Machine-learning estimates, not calculations

| formula | symmetry | case | method | result |
|---|---|---|---|---|
| AlN | - | N interstitial complexed with an Al monovacancy | surrogate HSE06 | pair binding energy for V_Al′′′ + Nᵢ′ -> (V_Al–Nᵢ)′′′′ (energy cost of separating the pair) -0.68 eV |
| GaN | - | Zn dopant on a Ga site complexed with an As dopant on a Ga site | surrogate HSE06 | pair binding energy for E_F at the VBM (energy cost of separating the pair) 0.72 eV |
| cubic Sc2O3 | Ia-3 | Al on Sc's site next to Zn on Sc's site | surrogate HSE06 | pair binding energy for E_F at the CBM (energy cost of separating the pair) 0.28 eV |
| corundum (Al₂O₃) | - | Sn dopant on an Al site complexed with a Na dopant on an Al site | ML-HSE06 | pair binding energy for Na_Al′′ + Sn_Al• -> (Na_Al–Sn_Al)′ (energy cost of separating the pair) 1.12 eV |
| h-BN | - | In dopant on a B site complexed with a C dopant on a B site | ML-HSE06 | pair binding energy for C_B× + In_B′′ -> (C_B–In_B)′′ (energy cost of separating the pair) 0.85 eV |
| alpha-quartz SiO2 | P3221 | Mg on Si's site next to a vacancy of Si | ML-predicted HSE06 | pair binding energy for Mg_Si′′ + V_Si× -> (Mg_Si–V_Si)′′ (energy cost of separating the pair) 2.12 eV |
| anatase TiO2 | I41/amd | Al on Ti's site next to K on Ti's site | ML-estimated HSE06 | pair binding energy for Al_Ti′ + K_Ti• -> (Al_Ti–K_Ti)× (energy cost of separating the pair) 1.02 eV |
| 4H-SiC | P63mc | Bi on C's site next to Ga on Si's site | ML-estimated HSE06 | pair binding energy for Bi_C′ + Ga_Si′ -> (Bi_C–Ga_Si)′′ (energy cost of separating the pair) -0.29 eV |